- RhVZn4 (space group Cmmm): ML-r²SCAN stiffness coefficient c13 109 GPa
- ZrAlCuPt3 (space group P4): ML-r²SCAN stiffness coefficient c13 149 GPa
- BeCu4Tm (space group R3m): ML-r²SCAN stiffness coefficient c13 87 GPa
- Au2CaGa2 (space group I4/mmm): ML-r²SCAN stiffness coefficient c13 78 GPa
- C4PdSr3 (space group P2/m): ML-r²SCAN stiffness coefficient c13 37 GPa
- Mg12Ag8Ru5 (space group P-6m2): ML-r²SCAN stiffness coefficient c13 54 GPa
- GeNaSiV2 (space group P3): ML-r²SCAN stiffness coefficient c13 29 GPa
- GePdPt (space group Pnma): ML-r²SCAN stiffness coefficient c13 148 GPa
- MnO24W7 (space group P-1): ML-r2SCAN+U stiffness coefficient c13 31 GPa
- Sc8CAg4S3 (space group R-3m): ML-r²SCAN stiffness coefficient c13 58 GPa
- Bi3La5Pb4Sc5 (space group Cmmm): ML-r²SCAN stiffness coefficient c13 33 GPa
- VZn4Fe2Sb2O14 (space group C2/c): ML-r2SCAN+U and HSE06 stiffness coefficient c13 126 GPa